Calculated results with some random noise added

According to approximate HSE06, an Al substitutional on Hf next to a Ti substitutional on Hf in monoclinic HfO2 in P21/c, no. 14 has a complex binding energy for Al_Hf′ + Ti_Hf′′ ⇌ (Al_Hf–Ti_Hf)′′′ (energy released on pairing) of -0.33 eV.
At the approximate HSE06 level, Ge on a lattice site next to an interstitial Ni atom in Si-I (remark: Ge_Si–Ni_i(0) is lower with its parts further apart) shows a complex binding energy for n-type limit, EF = Ec (energy released on pairing) of -0.41 eV.